Surrogate-model predictions

{"compound": "SnO2", "space_group": "P42/mnm", "system": "Sb migration by the interstitial mechanism, rutile, charge -1", "method": "surrogate r2SCAN meta-GGA", "migration barrier [eV]": 0.93}
{"compound": "cubic Si", "space_group": "Fd-3m, No. 227", "system": "Cl_{i} migration, diamond-cubic, 1- charge state", "method": "ML-predicted r2SCAN meta-GGA", "migration barrier [eV]": 1.15}